ML-DFT-r2SCAN predicts that YNbO4 in C2/m has a mean electron mass of 1.2 electron masses. ML-DFT-r2SCAN gives a fluorine vacancy defect (Vac_F) in MgF2 in Fm-3m (remark: further charges may be stable) a transition level above valence band (0/-1) of 8.1 eV. ML-r2SCAN+rVV10 predicts that Li3Zr2U3I20Cl6 in P-1 has an energy of formation of -1.3 eV per atom. ML-r2SCAN+rVV10 predicts that triclinic HfZrO4 (101) [baddeleyite (-101)] covered by orthorhombic Pd3B (001) (remark: this method failed a lab check) has a work of separation of 1.5 J/m². ML-DFT-r2SCAN gives La2CuGaO6 in R-3 (remark: without LO-TO splitting) a top optical phonon of 656 cm⁻¹. ML-DFT-r2SCAN predicts that a Ba3In/HfSiO4 stack (remark: a learned potential made the glass; this method failed a lab check) has an effective work function of 3.6 eV. ML-r2SCAN+rVV10 gives orthorhombic AlGaN2 (100) [wurtzite (11-20)] covered by tetragonal Sr2TiO4 (001) (remark: this method failed a lab check) a work of separation of 2.2 J/m². ML-r2SCAN+rVV10 gives 1L-WSi2N4 on a Re (10-10) electrode a unrelaxed work of separation of 0.5 J/m².